Machine-learning estimates, not calculations

Sb(0001)/SrZn<sub>2</sub>As<sub>2</sub>(0001) stack; surrogate r2SCAN+rVV10 (remark: this method failed a lab check: work of separation); separation work: 0.68 J m-2
LuRh<sub>2</sub>(111)/MgSe<sub>2</sub>(100) stack; surrogate r2SCAN+rVV10 (remark: this method failed a lab check: work of separation); separation work: 3.04 J m-2
Ir(111)/Gd<sub>3</sub>GaO<sub>6</sub>(110) stack; surrogate r2SCAN+rVV10 (remark: this method failed a lab check: work of separation); separation work: 1.42 J m-2
BaMg<sub>2</sub>Bi<sub>2</sub>(0001)/NdOCl(001) stack; surrogate r2SCAN+rVV10; separation work: 0.35 J m-2
cubic ZnS(100)/NdN(100) stack; surrogate r2SCAN+rVV10; separation work: 1.46 J m-2
NiS(11-20)/BaMoO<sub>3</sub>(110) stack; surrogate r2SCAN+rVV10; separation work: 1.41 J m-2
Fd-3m YPt2(110) on P21/m HfSe3(001); surrogate r2SCAN+rVV10 (remark: this method failed a lab check: work of separation); separation work: 1.74 J m-2
P6/mmm TiB2(10-12) on F-43m TiPtSn(110); surrogate r2SCAN+rVV10 (remark: this method failed a lab check: work of separation); separation work: 3.53 J m-2
Mo<sub>3</sub>Si(110)/SrF<sub>2</sub>(110) stack; surrogate r2SCAN+rVV10 (remark: this method failed a lab check: work of separation); separation work: 1.35 J m-2
Rh(001) bonded to KMgF<sub>3</sub>(110) (cubic perovskite type); surrogate r2SCAN+rVV10 (remark: this method failed a lab check: a work of adhesion's change between two substrates); ideal work of separation (W<sub>sep</sub>): 0.71 J m-2
Pm-3m ZrRh3(111) on P-4m2 AlGaAs2(100) [zincblende (110)]; surrogate r2SCAN+rVV10 (remark: this method failed a lab check: work of separation); separation work: 2.82 J m-2
P<sub>2</sub>O<sub>5</sub>(100)/cubic CdS(110) stack; surrogate r2SCAN+rVV10; separation work: 0.19 J m-2
Co<sub>2</sub>FeAl(110)/CaO(100) stack; surrogate r2SCAN+rVV10 (remark: this method failed a lab check: work of separation); separation work: 0.8 J m-2
CdZnTe<sub>2</sub>(100) [zincblende (110)]/CuAlSe<sub>2</sub>(110) stack; surrogate r2SCAN+rVV10; separation work: 0.36 J m-2
Ni(111) bonded to SiO<sub>2</sub>(100) (rutile structure); surrogate r2SCAN+rVV10 (remark: this method failed a lab check: a work of adhesion's change between two substrates); ideal work of separation (W<sub>sep</sub>): 0.59 J m-2
Pnma FeB(210) on P-6m2 WC(10-10); surrogate r2SCAN+rVV10; separation work: 4.03 J m-2